Predictions of a model fitted to DFT for materials that may not exist:

Q: What does ML-r2SCAN give for Hg24Cr7O44(TeO4) (space group Cm)?
A: The bulk modulus is 42 GPa.

Task: estimate the ML-RPBE result for the (001) Co5Ta3 surface (space group Cmcm).
Answer: ΔE_ads(OH) at the RPBE level -1.3 eV

Task: estimate the ML-HSE06 result for Hg4Zn2CdMgTe8 (space group P1).
Answer: estimated bandgap 1.1 eV

Q: What does ML-r2SCAN+U give for CuBe4S4F (space group R-3m)?
A: The rigidity modulus is 54 GPa.